Estimated by a model fitted to DFT

Task: estimate the ML-predicted r2SCAN+rVV10 result for TmMg(100) [Pm-3m] on Sr2NI(11-20) [R-3m] (remark: this method failed a lab check: work of separation).
Answer: work of separation (WoS) 1.22 J m⁻²

Task: estimate the ML-predicted r2SCAN+rVV10 result for NiS(10-11) [R3m] on LaGa2(0001) [P6/mmm].
Answer: work of separation (WoS) 3.24 J m⁻²

Q: What does ML-predicted r2SCAN+rVV10 give for Fm-3m Ca(110) on P63/mmc Zr(10-11)?
A: The work of separation (WoS) is 1.71 J m⁻².

Q: What does ML-predicted r2SCAN+rVV10 give for V3B2(100) [P4/mbm] on Cr(110) [Im-3m]?
A: The work of separation (WoS) is 5.09 J m⁻².

Q: What does ML-predicted r2SCAN+rVV10 give for R-3m Bi3Se4(0001) on R-3 ZnSnF6(01-12) (remark: this method failed a lab check: work of separation)?
A: The work of separation (WoS) is 0.3 J m⁻².

Task: estimate the ML-predicted r2SCAN+rVV10 result for Ir2P(111) [Fm-3m] on GeSe(100) [Pnma] (remark: this method failed a lab check: work of separation).
Answer: work of separation (WoS) 1.57 J m⁻²

Task: estimate the ML-predicted r2SCAN+rVV10 result for the interface between Re(0001) and Al2SiO5(001) (remark: this method failed a lab check: a work of adhesion's change between two substrates).
Answer: interfacial cleavage energy 1.28 J m⁻²

Task: estimate the ML-predicted r2SCAN+rVV10 result for CaWO4(112) [I4_1/a] on Ag2BaSnS4(001) [I222].
Answer: work of separation (WoS) 0.8 J m⁻²

Task: estimate the ML-predicted r2SCAN+rVV10 result for Ti3SiC2(0001) [P6_3/mmc] on VIr3(111) [Pm-3m].
Answer: work of separation (WoS) 5.66 J m⁻²

Q: What does ML-predicted r2SCAN+rVV10 give for CaMg2N2(0001) [P-3m1] on KLaTe2(0001) [R-3m]?
A: The work of separation (WoS) is 0.26 J m⁻².

Task: estimate the ML-predicted r2SCAN+rVV10 result for FeAl6(001) [Cmcm] on GeSe(100) [Pnma] (remark: this method failed a lab check: work of separation).
Answer: work of separation (WoS) 1.37 J m⁻²

Task: estimate the ML-predicted r2SCAN+rVV10 result for the interface between Ni(001) and LaInO3(010) (remark: this method failed a lab check: a work of adhesion's change between two substrates).
Answer: interfacial cleavage energy 2.49 J m⁻²

Q: What does ML-predicted r2SCAN+rVV10 give for Pt2Te3(0001) [R-3m] on Zn(0001) [P6_3/mmc]?
A: The work of separation (WoS) is 0.61 J m⁻².

Q: What does ML-predicted r2SCAN+rVV10 give for Pm-3n Mo3Si(110) on P42/mmc PtS(101) (remark: this method failed a lab check: work of separation)?
A: The work of separation (WoS) is 3.03 J m⁻².

Q: What does ML-predicted r2SCAN+rVV10 give for SrZrO3(001) [Pnma] on KZnF3(110) [Pm-3m]?
A: The work of separation (WoS) is 2.25 J m⁻².

Q: What does ML-predicted r2SCAN+rVV10 give for Mo3Ge(100) [Pm-3n] on Pt(110) [Fm-3m]?
A: The work of separation (WoS) is 5.43 J m⁻².

Task: estimate the ML-predicted r2SCAN+rVV10 result for Fm-3m Th(110) on Pnma Ca2Si(011) (remark: this method failed a lab check: work of separation).
Answer: work of separation (WoS) 1.31 J m⁻²

Q: What does ML-predicted r2SCAN+rVV10 give for HfRu(111) [Pm-3m] on CuGaS2(103) [I-42d] (remark: this method failed a lab check: work of separation)?
A: The work of separation (WoS) is 2.98 J m⁻².

Task: estimate the ML-predicted r2SCAN+rVV10 result for Pm-3m NbIr3(111) on P-3m1 TiSe2(0001).
Answer: work of separation (WoS) 1.61 J m⁻²

Q: What does ML-predicted r2SCAN+rVV10 give for P63/mmc Ti(10-11) on R-3 CaSnF6(01-12) (remark: this method failed a lab check: work of separation)?
A: The work of separation (WoS) is 3.79 J m⁻².

Task: estimate the ML-predicted r2SCAN+rVV10 result for Yb(100) [Fm-3m] on Ba2OTe(001) [P4/nmm] (remark: this method failed a lab check: work of separation).
Answer: work of separation (WoS) 0.54 J m⁻²

Task: estimate the ML-predicted r2SCAN+rVV10 result for Pnma SrHfO3(101) on I-4 Cu2ZnSnSe4(001).
Answer: work of separation (WoS) 1.42 J m⁻²

Q: What does ML-predicted r2SCAN+rVV10 give for R-3 MgPdF6(01-12) on Pmc21 AlGaN2(010) [wurtzite (10-10)]?
A: The work of separation (WoS) is 1.21 J m⁻².

Task: estimate the ML-predicted r2SCAN+rVV10 result for HoRh(100) [Pm-3m] on MgGeN2(010) [Pna2_1] (remark: this method failed a lab check: work of separation).
Answer: work of separation (WoS) 2.7 J m⁻²

Task: estimate the ML-predicted r2SCAN+rVV10 result for Im-3m Cs(111) on P63/mmc V2AlC(0001).
Answer: work of separation (WoS) 0.86 J m⁻²

Q: What does ML-predicted r2SCAN+rVV10 give for V3B2(201) [P4/mbm] on TaN(10-10) [P-6m2]?
A: The work of separation (WoS) is 3.52 J m⁻².

Q: What does ML-predicted r2SCAN+rVV10 give for PtF4(100) [Fdd2] on K2Te(111) [Fm-3m]?
A: The work of separation (WoS) is 2.01 J m⁻².

Q: What does ML-predicted r2SCAN+rVV10 give for Ta3AlC2(0001) [P6_3/mmc] on TiN(100) [Fm-3m]?
A: The work of separation (WoS) is 2.86 J m⁻².

Task: estimate the ML-predicted r2SCAN+rVV10 result for Al(110) [Fm-3m] on GdScO3(001) [Pnma] (remark: this method failed a lab check: work of separation).
Answer: work of separation (WoS) 1.65 J m⁻²

Task: estimate the ML-predicted r2SCAN+rVV10 result for SrGa4(101) [I4/mmm] on NbN(10-10) [P-6m2].
Answer: work of separation (WoS) 1.32 J m⁻²

Q: What does ML-predicted r2SCAN+rVV10 give for Ba2BiSbO6(10-14) [R-3] on FeSe2(010) [Pnnm]?
A: The work of separation (WoS) is 0.8 J m⁻².

Q: What does ML-predicted r2SCAN+rVV10 give for Cs(110) [Im-3m] on AgAlSe2(101) [I-42d] (remark: this method failed a lab check: work of separation)?
A: The work of separation (WoS) is 0.87 J m⁻².